Estimated by a model fitted to DFT

monoclinic HfO₂, O-site P complexed with Hf-site Ti; surrogate hybrid DFT (HSE06); binding energy E_b (neutral pair from neutral constituents, isolated defects minus complex): 0.76 eV
4H-SiC, Na interstitial complexed with the O interstitial; ML-hybrid DFT (HSE06); binding energy E_b ((Naᵢ–Oᵢ)⁻ from Naᵢ⁺ + Oᵢ²⁻, isolated defects minus complex): 1.44 eV
diamond-cubic Si, diffusion of Si-site Mn via Si vacancies, q = -2; ML-DFT (r2SCAN); migration barrier: 1.49 eV
wurtzite GaN [No. 186], Ga-site Sn complexed with the Ni interstitial; ML-hybrid DFT (HSE06) (remark: shallow levels aren't counted); ε(2+/3+) − E_v: 0.18 eV
corundum (Al₂O₃), Al-site Fe complexed with Al-site Ti; ML-hybrid DFT (HSE06) (remark: shallow levels aren't counted); ε(+/2+) − E_v: 0.69 eV